Machine-learning estimates, not calculations

Task: estimate the ML-estimated r2SCAN+rVV10 result for a tetragonal iron palladium (001)/cubic copper(I) iodide (100) stack (remark: this method failed a lab check: work of separation).
Answer: ideal work of separation 1.9 J/m2

Q: What does ML-estimated r2SCAN+rVV10 give for a cubic ruthenium aluminide (100)/tetragonal Hf2Ge(211) stack?
A: The ideal work of separation is 5.4 J/m2.

Task: estimate the ML-estimated r2SCAN+rVV10 result for Pn-3m Ag2O(110) on Pn-3m SiC2N4(110).
Answer: ideal work of separation 0.5 J/m2

Task: estimate the ML-estimated r2SCAN+rVV10 result for a γ-Ni(100)/cubic HfW2(100) stack.
Answer: ideal work of separation 5.2 J/m2

Q: What does ML-estimated r2SCAN+rVV10 give for the Hf-terminated hafnium diboride (0001)–cerium(111) interface (remark: this method has passed no lab check, and failed one on pairs that react)?
A: The ideal work of separation is 3.1 J/m2.

Q: What does ML-estimated r2SCAN+rVV10 give for P63/mmc Cd(0001) on I4/m Ga2Te5(121) (remark: this method failed a lab check: work of separation)?
A: The ideal work of separation is 0.6 J/m2.

Task: estimate the ML-estimated r2SCAN+rVV10 result for a tetragonal Mo3B2(100)/cubic rubidium hydride (110) stack (remark: this method failed a lab check: work of separation).
Answer: ideal work of separation 1.6 J/m2

Q: What does ML-estimated r2SCAN+rVV10 give for Ti(0001) on SrVO3(110) (cubic perovskite structure) (remark: this method has passed no lab check, and failed one on pairs that react)?
A: The ideal work of separation is 3.4 J/m2.

Q: What does ML-estimated r2SCAN+rVV10 give for an A15 Nb3Au(100)/rhombohedral molybdenum diboride (10-11) stack?
A: The ideal work of separation is 4.5 J/m2.

Task: estimate the ML-estimated r2SCAN+rVV10 result for a silicon carbide (110) (F-43m)/tetragonal Sr4P2O(001) stack.
Answer: ideal work of separation 1.1 J/m2

Q: What does ML-estimated r2SCAN+rVV10 give for a scheelite-type calcium tungstate (101)/orthorhombic TcP3(100) stack?
A: The ideal work of separation is 0.4 J/m2.

Task: estimate the ML-estimated r2SCAN+rVV10 result for the aluminum nitride (11−20)–Al3Sc(111) interface (remark: this method failed its lab check).
Answer: ideal work of separation 2.1 J/m2

Q: What does ML-estimated r2SCAN+rVV10 give for a tetragonal cobalt distannide (100)/B2 PrCd(111) stack?
A: The ideal work of separation is 2.3 J/m2.

Q: What does ML-estimated r2SCAN+rVV10 give for a D03 LaMg3(111)/antifluorite dirhodium phosphide (100) stack?
A: The ideal work of separation is 3.8 J/m2.

Task: estimate the ML-estimated r2SCAN+rVV10 result for a L12 trinickel silicide (110)/tetragonal tungsten disilicide (001) stack.
Answer: ideal work of separation 4.9 J/m2

Task: estimate the ML-estimated r2SCAN+rVV10 result for a tetragonal tungsten disilicide (001)/hexagonal actinium chloride (10-10) stack (remark: this method failed a lab check: work of separation).
Answer: ideal work of separation 0.3 J/m2

Q: What does ML-estimated r2SCAN+rVV10 give for a hexagonal chromium aluminum carbide (0001)/rhombohedral iridium trifluoride (10-14) stack (remark: this method failed a lab check: work of separation)?
A: The ideal work of separation is 4.2 J/m2.

Q: What does ML-estimated r2SCAN+rVV10 give for the yttrium monosilicide (111)–iridium(111) interface (remark: this method has passed no lab check, and failed one on pairs that react)?
A: The ideal work of separation is 4 J/m2.

Q: What does ML-estimated r2SCAN+rVV10 give for an orthorhombic titanium monosilicide (210)/cubic lanthanum tristannide (100) stack?
A: The ideal work of separation is 1.8 J/m2.

Q: What does ML-estimated r2SCAN+rVV10 give for P4/mmm FePt(001) on P63/m Nb3Te4(10-10)?
A: The ideal work of separation is 2.1 J/m2.

Task: estimate the ML-estimated r2SCAN+rVV10 result for a hexagonal Sc5Si3(10-10)/monoclinic niobium triselenide (001) stack.
Answer: ideal work of separation 2.5 J/m2

Q: What does ML-estimated r2SCAN+rVV10 give for R-3m PtCoO2(0001) on P-3m1 AgScSe2(10-10) (remark: this method failed a lab check: work of separation)?
A: The ideal work of separation is 3.1 J/m2.

Q: What does ML-estimated r2SCAN+rVV10 give for P-3m1 SiTe2(01-11) on R-3m BaGeF6(01-12) (remark: this method failed a lab check: work of separation)?
A: The ideal work of separation is 0.2 J/m2.

Q: What does ML-estimated r2SCAN+rVV10 give for an ε-GaSe(0001)/tetragonal barium hydride iodide (001) stack?
A: The ideal work of separation is 0.2 J/m2.

Task: estimate the ML-estimated r2SCAN+rVV10 result for a hexagonal zinc sulfide (0001)A/cubic cesium hexachloroplumbate(IV) (111) stack.
Answer: ideal work of separation 0.9 J/m2

Q: What does ML-estimated r2SCAN+rVV10 give for an orthorhombic platinum dioxide (010)/anosovite-type tantalum(V) nitride (023) stack?
A: The ideal work of separation is 1.7 J/m2.

Q: What does ML-estimated r2SCAN+rVV10 give for a hexagonal tungsten carbide (10-10)/cubic sodium bromide (100) stack (remark: this method failed a lab check: work of separation)?
A: The ideal work of separation is 0.3 J/m2.

Task: estimate the ML-estimated r2SCAN+rVV10 result for Cmcm Hf3AlN(010) on Pm-3m RbCaF3(110) (remark: this method failed a lab check: work of separation).
Answer: ideal work of separation 1.1 J/m2

Task: estimate the ML-estimated r2SCAN+rVV10 result for a hexagonal YCu5(11-21)/orthorhombic magnesium tetraboride (101) stack (remark: this method failed a lab check: work of separation).
Answer: ideal work of separation 2.7 J/m2

Q: What does ML-estimated r2SCAN+rVV10 give for a cubic neodymium hexaboride (111)/α-Li2O(111) stack (remark: this method failed a lab check: work of separation)?
A: The ideal work of separation is 0.6 J/m2.

Task: estimate the ML-estimated r2SCAN+rVV10 result for Pm-3m CsPbF3(100) on P-4m2 AlInP2(100) [zincblende (110)].
Answer: ideal work of separation 0.8 J/m2

Q: What does ML-estimated r2SCAN+rVV10 give for a hexagonal hafnium(0001)/cubic vanadium dihydride (110) stack?
A: The ideal work of separation is 3.5 J/m2.